{"formula": "Al0.0625Ga0.9375As0.4375Sb0.5625/AlP on GaAs(001)", "xc": "ML-HSE06 + spin-orbit coupling", "remark": "this method failed a lab check", "hole barrier from the first layer into the second [eV]": 1.62}
{"formula": "monoclinic Ag2GeHgS3Se", "sg": "Cm", "xc": "ML-HSE06", "predicted band gap [eV]": 1.06}